Estimates from a network trained on simulations for known or invented materials (not calculations).

InP/Al0.3125Ga0.6875As0.9375Sb0.0625 heterojunction (substrate: In0.875Al0.125P(001)); ML-HSE06 with spin–orbit coupling (remark: this method failed a lab check); hole barrier from the first layer into the second -0.45 eV